Surrogate-model predictions

ML-HSE run on diamond cubic Si [Fd-3m], Bi on Si's site next to interstitial Co (remark: shallow levels aren't counted) finished: (2+/+) level relative to the valence band maximum = 0.71 eV
ML-estimated HSE run on α-quartz SiO2 [P3221], C on Si's site next to K on Si's site finished: binding energy E_b (C_{Si}^0 + K_{Si}^0 ⇌ (C_{Si}–K_{Si})^0, > 0 is attractive) = 2.16 eV
estimated HSE run on beta-Si3N4, Sb_{Si}-O_{i} associate (remark: shallow levels aren't counted) finished: (+/-) level relative to the valence band maximum = 1.48 eV
ML-predicted HSE run on monoclinic HfO2 [P21/c], C on O's site next to W on Hf's site (remark: shallow levels aren't counted) finished: (-/2-) level's depth below the conduction band minimum = 0.92 eV
ML-predicted r²SCAN run on tetragonal SrTiO3 [I4/mcm, no. 140], Ni interstitial migration, singly positive finished: migration barrier = 1.71 eV
ML-HSE run on c-BN, Mg_{B}-Sr_{B} associate finished: binding energy E_b (Mg_{B}^- + Sr_{B}^0 ⇌ (Mg_{B}–Sr_{B})^-, > 0 is attractive) = 0.78 eV
ML-predicted HSE run on InGaZnO4 [P2/m, no. 10], La_{Ga}-Zn_{O} associate, ordered alloy (remark: shallow levels aren't counted) finished: acceptor ionization energy (0/-) = 2.73 eV
ML-r²SCAN run on wurtzite BeO [P63mc, no. 186], Au interstitial migration, singly negative finished: migration barrier = 1.04 eV
ML-predicted HSE run on alpha-Al2O3, As_{Al}-N_{O} associate finished: binding energy E_b (As_{Al}^2+ + N_{O}^- ⇌ (As_{Al}–N_{O})^+, > 0 is attractive) = 2.51 eV
surrogate HSE run on GaAs, Ge_{Ga}-Se_{As} associate finished: binding energy E_b (neutral pair from neutral constituents, > 0 is attractive) = 0.07 eV
surrogate HSE run on MgO, C_{O}-F_{O} associate (remark: shallow levels aren't counted) finished: (7+/5+) level's depth below the conduction band minimum = 6.04 eV
estimated HSE run on AlN, Si_{Al}-Te_{N} associate finished: binding energy E_b (neutral pair from neutral constituents, > 0 is attractive) = 1.97 eV
estimated HSE run on GaP, Na_{Ga}-Vac_{P} associate finished: binding energy E_b (Na_{Ga}^0 + Vac_{P}^+ ⇌ (Na_{Ga}–Vac_{P})^+, > 0 is attractive) = 2.72 eV
surrogate HSE run on 4H-SiC [P63mc, no. 186], O_{C}-Cu_{i} associate (remark: shallow levels aren't counted) finished: acceptor ionization energy (0/-) = 3.03 eV
estimated HSE run on rutile SnO2 [P42/mnm, no. 136], Cu_{Sn}-N_{O} associate finished: binding energy E_b (E_F at midgap, > 0 is attractive) = 2.43 eV
ML-predicted HSE run on beta-Ga2O3 [C2/m], vacancy of O next to interstitial F (remark: shallow levels aren't counted) finished: (+/-) level's depth below the conduction band minimum = 0.72 eV
ML-HSE run on ZrO2 [P42/nmc], La migration by the interstitial mechanism, tetragonal, charge +3 finished: migration barrier = 2.5 eV
surrogate r²SCAN run on Ir, P–vacancy pair moving on the Ir sublattice finished: migration barrier = 1.59 eV
estimated HSE run on zinc-blende ZnS [F-43m, no. 216], vanadium interstitial migration, doubly positive finished: migration barrier = 1.35 eV
estimated HSE run on CaF2 [Fm-3m], Na on Ca's site next to interstitial Mn (remark: shallow levels aren't counted) finished: (-/2-) level relative to the valence band maximum = 8.78 eV
surrogate HSE run on bixbyite In2O3, Mo_{In}-Sc_{In} associate finished: binding energy E_b (neutral pair from neutral constituents, > 0 is attractive) = 0.05 eV
ML-predicted HSE run on sinoite (Si2N2O), Mn_{Si}-Na_{i} associate finished: binding energy E_b (neutral pair from neutral constituents, > 0 is attractive) = 4.51 eV
surrogate HSE run on rutile (TiO2), N_{O}-Cu_{i} associate finished: binding energy E_b (N_{O}^- + Cu_{i}^0 ⇌ (N_{O}–Cu_{i})^-, > 0 is attractive) = 0.26 eV
ML-HSE run on CuAu-type In0.5Ga0.5As, P_{Ga}-O_{i} associate, ordered alloy finished: binding energy E_b (P_{Ga}^2+ + O_{i}^0 ⇌ (P_{Ga}–O_{i})^2+, > 0 is attractive) = 0.28 eV